{"compound": "CMgO3", "space_group": "R-3c", "system": "Zn_{Mg} defect", "method": "ML-HSE06", "remark": "further charges may be stable", "transition level above valence band (+1/0) [eV]": 0.8}
{"compound": "Al7Mg2Sr3", "space_group": "R-3m", "method": "ML-r2SCAN", "plasma frequency [eV]": 4.5}
{"compound": "β-Ga2O3/β-Al1.5In0.5O3 on β-In0.5Ga1.5O3(−201)", "method": "an ML model of a dielectric-dependent hybrid with spin–orbit coupling", "remark": "this method failed a lab check", "electron barrier from the first layer into the second [eV]": 1.1}
{"compound": "SiO2/HfO2 (amorphous, oxide dipole layer with Tc/Nb = 50/50)", "method": "ML-r2SCAN", "remark": "a learned potential made the glass; this method failed a lab check; the HfO2 is largely crystalline", "threshold shift [V]": -0.24}
{"compound": "B4O5S", "space_group": "P1", "method": "ML-r2SCAN+U", "remark": "without LO-TO splitting", "top optical phonon [cm⁻¹]": 1594}
{"compound": "Ca2HgF6", "space_group": "Immm", "method": "ML-r2SCAN", "hole mass [m_e]": 4}
{"compound": "amorphous Ge29Sb21Te43Se7", "method": "an ML model of a learned potential", "density [g/cm³]": 5.6}
{"compound": "Pd(111) on Sb2O3(100) (valentinite structure)", "method": "ML-r2SCAN+rVV10 with HSE06 band edges", "electron barrier [eV]": 1.6}
{"compound": "HfN2O7", "space_group": "P2_1/m", "method": "ML-r2SCAN+rVV10", "bulk modulus [GPa]": 24}
{"compound": "As3La2SY2 (010) surface", "space_group": "Cmmm", "method": "ML-RPBE", "adsorption energy of N by RPBE [eV]": 0.7}
{"compound": "HfMo2/AlSb(001) stack", "method": "ML-r2SCAN with HSE06 band edges", "remark": "this method failed a lab check", "electron barrier [eV]": 0.9}
{"compound": "Rh(111) on Zr-ended CaZrO3(010) (orthorhombic perovskite structure)", "method": "ML-r2SCAN+rVV10 with HSE06 band edges", "electron barrier [eV]": 2.7}